Q: What does ML-r2SCAN give for Ba2LuO6V (R-3m, No. 166)?
A: The estimated bandgap is 1.77 eV.

Task: estimate the ML-HSE06 result for Lu2Cu3I2O8 (Cc).
Answer: high-frequency relative permittivity 4.96

Task: estimate the ML-r2SCAN with hybrid band edges result for a 4H-SiC channel with an amorphous Hf0.7Ta0.3O2.15 dielectric (remark: a learned potential made the glass; this method failed a lab check).
Answer: conduction-band edge of Hf0.7Ta0.3O2.15 above that of 4H-SiC 0.64 eV

Task: estimate the ML-r2SCAN result for AgMgPtRhZn8 (C2, No. 5).
Answer: shear modulus 41.6 GPa

Task: estimate the ML-r2SCAN+rVV10 result for Nb2O5 (100) with a Nb (110) overlayer (remark: this method failed a lab check).
Answer: work of separation 3.44 J m⁻²

Task: estimate the ML-r2SCAN result for SrRh2Pt3 (Pnna).
Answer: formation energy from the elements -0.43 eV per atom

Q: What does ML-r2SCAN+rVV10 give for Na3CeU2Te6 (C2/m)?
A: The estimated bandgap is 0.30 eV.

Q: What does ML-r2SCAN give for a (110) slab of Ba4C2Hf6O7Rh (Pnnm, No. 58)?
A: The surface energy per unit area is 0.99 J m⁻².

Q: What does ML-GW (G₀W₀@HSE06) give for B2GeO6Si (R3, No. 146)?
A: The estimated bandgap is 7.48 eV.

Task: estimate the ML-r2SCAN+rVV10 result for HfO2 (011) [Pbca]/rhombohedral Bi2Te3 (0001) (remark: this method failed a lab check).
Answer: work of separation 0.43 J m⁻²

Task: estimate the ML-r2SCAN+U result for a single Sr ↔ Ni site swap in NiO8Sr6 (Fm-3m, No. 225) (charge: 0).
Answer: energy required to interchange two atoms on nearby lattice sites 3.27 eV

Q: What does ML-r2SCAN+rVV10 give for C28H8F10Se4 (P-1, No. 2)?
A: The CBM effective mass is 2.37 m₀.

Q: What does ML-r2SCAN give for N6Nb5Sc2Zr5 (C2/m, No. 12)?
A: The plasma frequency ωp is 3.09 eV.

Task: estimate the ML-r2SCAN result for Ge5O24Sr8Ti3 (Pm-3m, No. 221).
Answer: bulk elastic modulus 196 GPa

Task: estimate the ML-r2SCAN+rVV10 with HSE06 band edges result for SrO-terminated SrTiO3 (001) with an Ir (111) overlayer.
Answer: Schottky barrier Φn 1.84 eV

Q: What does ML-r2SCAN+U give for GaAu2Se4 (Cm) (remark: without LO-TO splitting)?
A: The top zone-centre optical mode is 258 cm^-1.